crystal; symmetry; system; functional; remark; (+1/0) donor level above the valence band [eV]
Tm2HfGeTe4O15; Pmc21; vacant O site (Va_O); ML-HSE06; "further charges may be stable; 4f levels left out"; 2.35